winstanleyite (titanium tellurite)
functional: ML-HSE06
optical birefringence: 0.003

Y2NiPd2 (P4/mbm)
functional: ML-r2SCAN
imaginary dielectric function ε2 (interband only) at 3 eV: 11.3